{"compound": "rhombohedral Hf2CP", "space_group": "R-3m, rhombohedral", "method": "ML-r2SCAN, quasi-harmonic to first order", "r2SCAN-calculated average linear thermal expansivity at room temperature [ppm/K]": 6.6}